## EuCl3 (Cmcm)
ML-r²SCAN+rVV10 results
shear modulus: 17.5 GPa

## La3Y2Ge3 (P63/mcm)
ML-r²SCAN results
shear modulus: 37.1 GPa

## cubic Ca2Pd6Al (Fm-3m)
ML-r²SCAN results
shear modulus: 35.4 GPa

## monoclinic V15IrB16 (C2)
ML-r²SCAN results
shear modulus: 232 GPa

## hexagonal Y2BiInTe6 (P63/m)
ML-r²SCAN results
shear modulus: 10.2 GPa

## GaCrAsO6 (P42nm)
ML-r²SCAN+U results
shear modulus: 119 GPa

## trigonal MnZn2Sn2PtF12 (P-31c)
ML-r²SCAN+U results
shear modulus: 19.6 GPa

## orthorhombic SnPa2I6 (Pmma)
ML-r²SCAN+rVV10 results
shear modulus: 9.5 GPa

## orthorhombic In2CuGe12Ir3Pd14 (Cmmm)
ML-r²SCAN results
shear modulus: 46.2 GPa

## triclinic InAlNbSe5 (P1)
ML-r²SCAN+rVV10 results
shear modulus: 17.6 GPa

## rhombohedral Mg2Be2TiN4 (R-3m)
ML-r²SCAN results
shear modulus: 164 GPa

## orthorhombic V11Pt (Immm)
ML-r²SCAN results
shear modulus: 56 GPa